Surrogate-model predictions

| Compound | Symmetry | System | Theory | Remark | Result |
|---|---|---|---|---|---|
| 2H-WSe2 | - | complex of substitutional Al on the W sublattice and Cl in place of one Se atom | ML-HSE06 | - | binding energy (positive if they attract) (Fermi level at the valence band's top) 0.93 eV |
| monoclinic hafnium oxide | - | pair made of interstitial vanadium and Y incorporated on the Hf sublattice | ML-estimated HSE | shallow levels aren't counted | (0/+1) thermodynamic transition level below the conduction band edge 2.18 eV |
| Sc2O3 | Ia-3 | Cu(i) in charge state +2, bixbyite | ML-HSE06 | - | diffusion barrier 1.35 eV |
| TiO2 | I41/amd | Re in interstitial configuration in the +2 charge state, anatase | ML-estimated r2SCAN | - | activation energy for migration 1.84 eV |
| SiO2 | P3221 | interstitial Cu diffusion, α-quartz, charge 0 | surrogate r2SCAN | - | long-range migration barrier 0.16 eV |
| In0.5Ga0.5As, with In and Ga in alternate (001) planes (the real alloy is mostly random) | - | nearest-neighbor pair of Ti substituting for In and O at an As site | ML-estimated HSE06 | shallow levels aren't counted | +2/0 level, VBM-referenced 0.46 eV |
| rutile SnO2 | P42/mnm | nearest-neighbor pair of Se replacing an O atom and F at an O site | ML-HSE06 | - | neutral-state association energy 0.24 eV |
| GeO2 | P42/mnm | interstitial As in charge state +5, rutile | ML-HSE06 | - | long-range migration barrier 1.16 eV |
| monoclinic ZrO2 | - | Sn_Zr-Cu_i pair | estimated HSE06 | - | binding energy of the +1 complex 0.19 eV |
| bixbyite In2O3 | - | Cu in place of one In atom next to Se replacing an O atom | estimated HSE06 | - | complex binding energy with E_F at the host's own trapped hole's level 2.8 eV |
| bixbyite Y2O3 | - | Fe replacing an Y atom beside B at an Y site | ML-predicted HSE06 | - | charge-neutral pair binding energy 0.49 eV |
| LiTaO3 | R3c | interstitially diffusing Sb, q = +5, rhombohedral | ML-predicted HSE06 | - | rate-limiting migration barrier 3.38 eV |
| BeO | P63mc | Be-site Zr with an adjacent Be vacancy carrying total charge 0, wurtzite | ML-predicted HSE06 | - | migration enthalpy 2.45 eV |
| HfSiO4 | I41/amd | substitutional Be on the Hf sublattice next to a Ni interstitial | ML-predicted HSE06 | - | complex binding energy with E_F at the conduction band's bottom -0.19 eV |
| wurtzite AlN | P63mc | vacancy of N next to interstitial Fe | ML-predicted HSE06 | shallow levels aren't counted | 0/-1 thermodynamic level (from VBM) 4.41 eV |
| 4H-SiC | P63mc | complex of sulfur at a carbon site and substitutional tellurium on the carbon sublattice | surrogate HSE06 | - | binding energy (positive if they attract) (S_C(+2) + Te_C(0) → S_C–Te_C(+2)) 0 eV |